We used a machine-learned model to estimate what the named method would give for every value below; these are not calculations or measurements. Some random noise has been added.

At the ML-r2SCAN level, the work of separation after relaxation for an overlayer of Ni(001) on TiO2-ended cubic perovskite-structured BaTiO3(001) with 0.15 ML of B at the buried interface (remark: not checked against measurements) is 1.8 J/m2.
In the case of a single O interstitial at the interface of SiGe(110) with an overlayer of Pd (remark: an idealized interface), the bulk-to-interface segregation energy from ML-r2SCAN is -0.99 eV.
ML-HSE06 complex binding energy for neutral pair from neutral constituents (isolated defects minus complex) for a Fe interstitial adjacent to Sc replacing Ge (Fe$_{i}$–Sc$_{Ge}$) in rutile GeO$_2$: 3.64 eV.
[ML-HSE06] The pairing energy for neutral defects (positive means attraction) for Mg on W's site next to interstitial O in 2H-WS2 (P63/mmc) is 0.9 eV.
With ML-HSE06, the trapping energy (energy released when the neutral cluster binds one more neutral interstitial) for the Na interstitial added to the Sb4V complex in α-germanium is 0.6 eV.
Question: For the interface between Rh(111) and rock salt-structured KBr(001) containing S at 1/4 monolayer coverage (remark: this method failed a lab check: a work of adhesion's change between two substrates), what is the impurity-modified work of separation in ML-r2SCAN+rVV10? Answer: about 0.47 J/m2.
In the case of one Be atom in place of a host Ge atom at the plane of contact between NiSi2 and Ge(110) (remark: an idealized interface), the dopant segregation energy (positive if the dopant prefers the semiconductor interior to every interface site) from ML-r2SCAN is about -0.48 eV.
Applied to Sn(100)/V-ended 211 MAX-structured V2AlC(0001) with 7.8 atoms of Zr per square nanometre between film and substrate (remark: not checked against measurements), ML-r2SCAN gives the film-substrate work of separation (including relaxation, with the impurity remaining on the surface where it is more stable) as 2.8 J/m2.
Modelling a single Ru interstitial at the Ge(110) face beneath a layer of VNi3 (remark: an idealized interface) with ML-r2SCAN, one finds that the dopant segregation energy (best interface site relative to the semiconductor interior, negative if the interface is preferred) is -2.4 eV.
Property: segregation energy (minimum dopant energy over interface sites minus its energy within the semiconductor); system: the Hf_i defect at the boundary between Ge(001) and a film of GdSi2 (remark: an idealized interface); ML-r2SCAN value: -2.76 eV.
The predicted film-substrate work of separation (including relaxation, with the impurity remaining on the surface where it is more stable) for Rh(111) on rock salt-structured TiN(001) with an amount of Zr equivalent to 0.20 ML trapped beneath the film (remark: this method has passed no lab check, and failed one on pairs that react), using ML-r2SCAN+rVV10, is 3.0 J/m2.
Applied to La on Si's site next to Pd on Ge's site in zinc-blende SiGe (F-43m, an ordered alloy), ML-HSE06 gives the binding energy (positive if they attract) (between neutral defects) as about 2.1 eV.
